Estimates from a network trained on simulations for known or invented materials.

Calculations on Rb2Li5Ni3Bi2F21 in R-3c with ML-r2SCAN meta-GGA yield a shear modulus of 24.2 GPa.
With ML-r2SCAN meta-GGA, we obtain for MgAu8Zn2 in P-1, no. 2 a shear modulus of 23.3 GPa.